Estimates, from a fitted model

Columns: ML-estimated band gap E_g [eV]; ML-estimated thermal conductivity [W/(m K)]; ML-estimated atomic volume [Å³]; ML-estimated Debye temperature [K]
LiBiSe₂, 0.21, 0.8, 24.1, 200
Na₂ZnGeSe₄, 2.38, 0.9, 23.9, 210
BaLiSb₀.₈₅As₀.₁₅S₃, 2.28, 0.71, 25.0, 230
BiTeCl0.2F0.8, 0.73, 0.78, 26.7, 150
EuZn3P3, 1.12, 3.1, 19.91, 330
Ca3P3ClO10, 7.25, 2.2, 13.57, 490
EuNBr, 1.65, 3.3, 21.6, 220
Cu0.92Co1.242Fe0.828S4, 0.26, 4.4, 15.93, 360
Li₂Ta₂ZnO₇, 4.38, 2.1, 10.89, 440
Zn₃As₁.₆₉P₀.₃₁, 0.95, 2.4, 20.0, 280
La₀.₆Y₀.₄O₁.₄H₀.₂ (Fm3̄m), 4.68, 1.8, 14.79, 390
MgCe₂Se₄, 2.09, 1.4, 27.0, 230
Eu₂.₉₁Pb₀.₀₉Bi₄S₉, 1.07, 0.9, 25.8, 210
V₄Cr₂Ru₃Cu₃S₁₀, 0.57, 2.0, 15.94, 330
Ba3Y4O9, 5.21, 1.9, 16.89, 390
Ge₀.₄₆Sn₀.₅₄O₂, 3.96, 38, 10.71, 610
Hg₃Rh₂(SeCl₄)₂, 2.21, 0.72, 24.6, 150
Rb0.3K1.7Te, 2.40, 1.5, 45.3, 150
KSbO₂ (Fm3̄m), 2.83, 2.0, 19.14, 240
GdCoO₂.₉₃₈C₀.₀₃, 1.41, 4.6, 10.53, 450
LiSb₂.₂₅Bi₀.₇₅PbO₆, 2.63, 1.0, 16.40, 230
Li6SeI4, 4.54, 1.0, 25.7, 210
SmTaN₂O, 1.99, 4.1, 12.64, 440
AgBi₀.₀₃Sb₀.₉₇Se₂, 0.64, 0.50, 24.4, 190